Estimates for ideal, clean interfaces

Within ML-r2SCAN+rVV10, Fm-3m TbAs(100) on Fm-3m Fe3Si(110) is found to have a work of separation per unit area of 2.17 J m-2.
Within ML-r2SCAN+rVV10, the bcc Cr(100)/rhombohedral Bi(01-15) interface is found to have a work of separation per unit area of 1.71 J m-2.
the cubic Ni3Ge(111)/fcc Pb(100) interface was studied in ML-r2SCAN+rVV10, where its work of separation per unit area equals 1.87 J m-2.
the orthorhombic P2O5(100)/cubic RuGe(100) interface was studied in ML-r2SCAN+rVV10, where its work of separation per unit area equals 0.39 J m-2.
Pd(111) on top of RhSi(001) (FeSi structure) was studied in ML-r2SCAN+rVV10 (remark: this method has passed no lab check, and failed one on pairs that react), where its interface separation energy equals 3.63 J m-2.
RuAl(110) on top of W2B(101) (CuAl2 structure) was studied in ML-r2SCAN+rVV10 (remark: this method has passed no lab check, and failed one on pairs that react), where its interface separation energy equals 4.78 J m-2.
Within ML-r2SCAN+rVV10, Pm-3m TbHg(100) on Cmcm ZrSi2(001) is found to have a work of separation per unit area of 2.84 J m-2.
the cubic BaO(100)/trigonal CaZn2As2(10-11) interface was studied in ML-r2SCAN+rVV10, where its work of separation per unit area equals 0.95 J m-2.
the cubic FeSi(100)/cubic GaN(100) interface was studied in ML-r2SCAN+rVV10, where its work of separation per unit area equals 4.39 J m-2.
Within ML-r2SCAN+rVV10, the hexagonal Zn(10-10)/rhombohedral CuInO2(01-12) interface (remark: this method failed a lab check: work of separation) is found to have a work of separation per unit area of 0.95 J m-2.
the fcc Cu(100)/hexagonal MoC(11-20) interface was studied in ML-r2SCAN+rVV10, where its work of separation per unit area equals 3.36 J m-2.
Within ML-r2SCAN+rVV10, the TaN(10-11) [P-62m]/hexagonal Hf5Si3(10-10) interface is found to have a work of separation per unit area of 3.81 J m-2.